LaPd<sub>2</sub>Zn<sub>5</sub> in Immm, No. 71 | ML-DFT-r2SCAN | reflectance (450 nm) 60.8 %
Ba<sub>10</sub>YCd<sub>4</sub>In<sub>2</sub>Pt in R-3m, No. 166 | ML-DFT-r2SCAN | reflectance (450 nm) 48.3 %
Sc4PtPd in I422 | ML-DFT-r2SCAN | reflectance (450 nm) 41.3 %
V3BN in Cmcm | ML-DFT-r2SCAN | reflectance (450 nm) 53.8 %
Sc<sub>6</sub>AlTe<sub>2</sub> in P-62m, No. 189 | ML-DFT-r2SCAN | reflectance (450 nm) 39.3 %
SrZrSb<sub>2</sub> in F-43m, No. 216 | ML-r2SCAN+rVV10 | reflectance (450 nm) 36.6 %
La<sub>4</sub>Zn<sub>3</sub>Ga<sub>12</sub>Fe<sub>3</sub>Ge<sub>4</sub> in R-3, No. 148 | ML-DFT-r2SCAN | reflectance (450 nm) 57.8 %
W2GaRh3 in P4mm | ML-DFT-r2SCAN | reflectance (450 nm) 58.3 %
Hf<sub>5</sub>Zr in Cmmm, No. 65 | ML-DFT-r2SCAN | reflectance (450 nm) 50.4 %
Sc<sub>11</sub>Pd<sub>4</sub>Al<sub>9</sub> in Cmmm, No. 65 | ML-DFT-r2SCAN | reflectance (450 nm) 50.9 %
CaYb<sub>2</sub>Ag<sub>2</sub> in R-3, No. 148 | ML-DFT-r2SCAN | reflectance (450 nm) 64.2 %
Pt<sub>8</sub>As<sub>2</sub>Se in C2/m, No. 12 | ML-DFT-r2SCAN | reflectance (450 nm) 53.0 %